Approximate values from a learned model for possibly hypothetical materials (not simulated directly):

When a-HfSiMgOx (Hf:Si:Mg = 73:16:11) is calculated with ML-r²SCAN+rVV10 (remark: a learned potential made the glass), the formation energy is -3.54 eV/atom.

We ran ML-r²SCAN+rVV10 on amorphous lanthanum tantalum hafnium oxide (Ta/(La+Ta+Hf) = 0.14, Hf/(La+Ta+Hf) = 0.09) (remark: a learned potential made the glass) and found that its formation energy is -3.66 eV/atom.

When amorphous Si55As15S30 is calculated with ML-r²SCAN+rVV10 (remark: a learned potential made the glass), the formation energy is -0.18 eV/atom.

When amorphous Sb63In37 oxide is calculated with ML-r²SCAN+rVV10 (remark: a learned potential made the glass), the formation energy is -1.63 eV/atom.

When a-ZrHfLaOx (Zr:Hf:La = 49:31:20) is calculated with ML-r²SCAN+rVV10 (remark: a learned potential made the glass), the formation energy is -3.73 eV/atom.

We ran ML-r²SCAN+rVV10 on a-W–Zr–Te–Se (8 at.% W, 2 at.% Zr, 36 at.% Te and 54 at.% Se) (remark: a learned potential made the glass) and found that its formation energy is -0.05 eV/atom.

We ran ML-r²SCAN+rVV10 on a-AlHfPbOx (Al:Hf:Pb = 45:31:24) (remark: a learned potential made the glass) and found that its formation energy is -3.03 eV/atom.

When a-Si–As–Te–S (27 at.% Si, 23 at.% As, 15 at.% Te and 35 at.% S) is calculated with ML-r²SCAN+rVV10 (remark: a learned potential made the glass), the formation energy is -0.28 eV/atom.

When a-In-Zn-Ga-O (cation ratio In:Zn:Ga = 52:35:13) is calculated with ML-r²SCAN+rVV10 (remark: a learned potential made the glass), the formation energy is -1.73 eV/atom.

We ran ML-r²SCAN+rVV10 on amorphous lanthanum silicon oxide (Si/(La+Si) = 0.06) (remark: a learned potential made the glass) and found that its formation energy is -3.65 eV/atom.

We ran ML-r²SCAN+rVV10 on a-TaTiGeZnOx (Ta:Ti:Ge:Zn = 50:25:13:12) (remark: a learned potential made the glass) and found that its formation energy is -2.81 eV/atom.

We ran ML-r²SCAN+rVV10 on a-BTiOx (B:Ti = 61:39) (remark: a learned potential made the glass) and found that its formation energy is -2.81 eV/atom.